Estimates from a network trained on simulations for materials that may not exist (not calculations)

| Compound | Space group | Case | Theory | Remark | Result |
|---|---|---|---|---|---|
| triclinic F6 H1 Re1 | P-1 | - | ML-r2SCAN+rVV10 | - | effective mass of a hole (m*h) 18.4 m₀ |
| monoclinic Co1 Cu3 O16 P4 | Pm | - | ML-r2SCAN meta-GGA | - | effective mass of a hole (m*h) 3.19 m₀ |
| monoclinic Ca5 N6 Si2 | C2/m | point defect Li_Ca | ML-DD-RSH-CAM | further charges may be stable | (0/-1) charge transition level above the VBM 0.79 eV |
| tetragonal Eu1 F1 Mn1 Sb1 | P4/nmm | calculated at 300 K | ML-r2SCAN meta-GGA | - | κ_lat without phonon-isotope scattering 3.7 W/mK |
| HoMg (100) on a silica (110) [I-42d] substrate, fit 2 | - | - | ML-r2SCAN+rVV10 with HSE06 band edges | this method failed a lab check; 4f levels left out | electron injection barrier 1.97 eV |
| hexagonal Cd1 Se1 | P63mc | point defect P_Se, Δμ at the growth limit of lowest defect ΔHf | ML-r2SCAN+rVV10 with HSE06 band edges | further charges may be stable | E_form (EF at midgap) 0.91 eV |
| monoclinic Hf9 N11 O3 Y1 | Cc | point defect N_O | ML-HSE06 hybrid DFT | further charges may be stable | (0/-1) charge transition level above the VBM 0.25 eV |
| cubic Cd3 Hg1 O4 (221) surface | Pm-3m | - | ML-r2SCAN meta-GGA | - | surface energy 0.80 J/m² |
| ZrSnPo2O8 | Cc | - | ML-r2SCANh | - | predicted energy gap 3.95 eV |
| CaMgW2N4 | I4/mcm | - | ML-HSE06 hybrid DFT | - | ion-clamped dielectric constant 11.2 |
| titanium disilicide (010) [Cmcm]/strontium metaantimonate (10-12) junction | - | - | ML-r2SCAN+rVV10 | this method failed a lab check | work of separation per unit area 2.53 J/m² |
| trigonal Ga2 Ge4 O14 Ra3 | P321 | - | ML-r2SCAN meta-GGA | - | ion-clamped dielectric constant 3.42 |
| tetragonal Co4 Mn1 Y1 | I-4m2 | - | ML-PBEsol+SOC | - | room-temperature resistivity 35.5 micro-ohm cm |
| Re(0001) on HfN(110) (rock salt structure) | - | - | ML-r2SCAN+rVV10 | this method failed a lab check | interface separation energy 4.18 J/m² |
| SiZrHfON glass (30 at.% Si, 6.2 at.% Zr, 2.3 at.% Hf, 30.8 at.% O and 30.8 at.% N) | - | - | ML-r2SCAN with HSE06's shift | a learned potential made the glass; this method failed a lab check | predicted Tauc gap 3.75 eV |
| tetragonal Ag2 Be1 S4 Sn1 | I-4 | point defect Co_Be | ML-r2SCAN with HSE06 band edges | further charges may be stable | (0/-1) charge transition level above the VBM 2.11 eV |
| triclinic Ba1 Mo1 O6 Se1 | P-1 | - | ML-r2SCAN meta-GGA | - | shear modulus of elasticity 26.4 GPa |
| rhombohedral As1 O7 Sc3 (10-17) surface | R3m | - | ML-r2SCAN meta-GGA | - | IP 6.98 eV |
| AlYSiON glass (24.1 at.% Al, 11.8 at.% Y, 6.3 at.% Si, 39.8 at.% O and 17.9 at.% N) | - | - | ML-r2SCAN meta-GGA | a learned potential made the glass | DC dielectric constant 11.9 |
| monoclinic Ag1 Lu1 O1 Se1 | Cc | - | ML-r2SCAN+rVV10 | - | lattice contribution to the thermal conductivity at 300 K (directional average, single isotope per element, r2SCAN + BTE) 1.11 W/mK |
| Ag6Sb3RuO10 | P21/c | - | ML-r2SCAN+rVV10 | - | predicted energy gap 0.00 eV |
| Pt3Ba–a-ZrO2 interface, with 2 O/nm² at the interface | - | - | ML-r2SCAN meta-GGA | a learned potential made the glass; this method failed a lab check | effective gate work function φm,eff 4.24 eV |
| NdCd (110) on a FeTiS3 (01-12) [R-3] substrate | - | - | ML-r2SCAN+rVV10 with HSE06 band edges | this method failed a lab check; 4f levels left out | electron injection barrier 0.37 eV |
| AgWNi6 | P4/mmm | - | ML-r2SCAN meta-GGA | - | bulk modulus B0 217 GPa |
| amorphous Si92Ga8 oxynitride with 65% N | - | - | ML-r2SCAN+rVV10 | a learned potential made the glass | tensile modulus 191 GPa |
| monoclinic Ba1 C1 O3 Sn1 | Cm | point defect V_O | ML-r2SCAN with HSE06 band edges | further charges may be stable | (+1/0) charge transition level above the VBM 1.00 eV |
| amorphous As34Ga9S48Si9 | - | - | ML-r2SCAN+D3 | a learned potential made the glass | energy of formation (E_form) -0.28 eV atom⁻¹ |
| tetragonal Al2 Cs1 Ge2 Ir4 | P4/mmm | - | ML-r2SCAN meta-GGA | - | formation energy -0.53 eV atom⁻¹ |
| Rb2Pt(CN)4 | Imma | interstitial Li | ML-HSE06 hybrid DFT | further charges may be stable | (+1/0) charge transition level above the VBM 3.16 eV |
| SiC0.409N0.106 glass (2.298 g/cc) | - | - | ML-r2SCAN meta-GGA | a learned potential made the glass | DC dielectric constant 15.1 |
| indium antimonide/Al0.125Ga0.875As0.1875Sb0.8125 heterojunction, (001) orientation, at the in-plane lattice constant of GaAs | - | - | ML-HSE06+SOC | this method failed a lab check | valence band discontinuity ΔEv (positive if higher in the first layer) 0.53 eV |
| Cu3Au (100)/PdCoO2 (01-12) junction | - | - | ML-r2SCAN+rVV10 | this method failed a lab check | work of separation per unit area 2.41 J/m² |